Within ML-r²SCAN+rVV10, C26H34Ag2N10O6 (P-1) is found to have an electron effective mass m* of 6.7 m₀.
the a-LaO1.29N0.14/GaN heterojunction was studied in ML-r²SCAN with hybrid band edges (remark: a learned potential made the glass; this method failed a lab check), where its conduction band discontinuity (La1O1.29N0.14 relative to GaN) equals 1.16 eV.
Within ML-r²SCAN+rVV10 with HSE06 band edges, the ZrSiS (001) [P4/nmm]/Ca4Bi2O (001) [I4/mmm] interface (remark: this method failed a lab check) is found to have a φBn of 1.44 eV.
Within ML-r²SCAN+rVV10, amorphous silicon zirconium sodium oxynitride (Zr/(Si+Zr+Na) = 0.37, Na/(Si+Zr+Na) = 0.11, N/(N+O) = 0.44) (remark: a learned potential made the glass) is found to have a volumetric mass density of 3.87 g/cm^3.
Within ML-r²SCAN+rVV10, Cd (0001) on a Sr2TiO4 (001) (K2NiF4 structure) substrate (remark: this method failed a lab check) is found to have an interfacial cleavage energy of 0.66 J m⁻².
Within ML-r²SCAN+rVV10 with HSE06 band edges, InP (110) [F-43m] covered by LaOF (001) [P4/nmm] is found to have a VBM of LaOF relative to InP of -2.35 eV.
The (01-12) face of CHfSnZr (P-3m1) was studied in an ML model of the study of adsorption in HSE06 (starting from r²SCAN's structures), where its energy of chlorine adsorption with the Heyd–Scuseria–Ernzerhof (HSE06) functional equals -2.23 eV.
Within ML-DFT (r2SCAN), the (-1 1 1) face of AuGa17In6O36 (P1) is found to have a specific surface energy of 1.13 J m⁻².
A neutral Pt vacancy in Na2PtC2 (P-3m1) (Pt-rich) was studied in ML-DFT (r2SCAN), where its formation energy equals 2.58 eV.
Cs6Ni4STe8Tl2 (P-1) was studied in ML-DFT (r2SCAN) (remark: without LO-TO splitting), where its highest phonon wavenumber at q = 0 (without LO–TO splitting) equals 308 1/cm.
Within ML-DFT (r2SCAN), the MgEr/In2AsP (001) contact is found to have an interface energy E_int of -1.93 J m⁻².
amorphous Si19Ge81 was studied in ML-r²SCAN+rVV10 (remark: a learned potential made the glass), where its volumetric mass density equals 5.04 g/cm^3.
The (0 2 1) face of NaNbS6 (Cc) was studied in ML-DFT (r2SCAN), where its IP equals 5.10 eV.
monolayer MoSe2 supported on NiAl (110) was studied in ML-r²SCAN+rVV10, where its unrelaxed work of separation W_sep equals 0.74 J m⁻².
a ZrRh3 (111) [Pm-3m]/Si (100) [Fd-3m] junction, coincidence cell 3 was studied in ML-r²SCAN+rVV10 (remark: this method failed a lab check), where its work of separation (WoS) equals 4.24 J m⁻².
amorphous Hf64Si28Al8 oxide was studied in ML-DFT (r2SCAN) (remark: a learned potential made the glass), where its static dielectric constant equals 12.6.
a NbO (100) [Pm-3m]/AlB2 (10-11) [P6/mmm] junction was studied in ML-r²SCAN+rVV10 (remark: this method failed a lab check), where its work of separation (WoS) equals 3.59 J m⁻².
Pbcn V2C(010) on P63/mmc MnTe(10-10), fit 2 was studied in ML-r²SCAN+rVV10 (remark: this method failed a lab check), where its work of separation (WoS) equals 2.06 J m⁻².
Within ML-hybrid DFT (HSE06), orthorhombic lead zirconate is found to have an estimated Eg of 3.89 eV.
Re (0001) on a ZnO (10−10) (wurtzite structure) substrate was studied in ML-r²SCAN+rVV10 with HSE06 band edges, where its φBn equals 0.03 eV.
Within ML-DFT (r2SCAN), K2N2O5S (Pnma) is found to have an estimated Eg of 3.29 eV.
CuFe2Pd (P4mm) was studied in ML-DFT (r2SCAN), where its ΔHf equals -0.02 eV per atom.
Within ML-DFT (r2SCAN), the Ti/GaP (110) contact is found to have an interface energy E_int of -1.65 J m⁻².
Within ML-hybrid DFT (HSE06), amorphous Ti61Mg26Si13 oxide (remark: a learned potential made the glass) is found to have an estimated electronic gap counting tail states of 4.11 eV.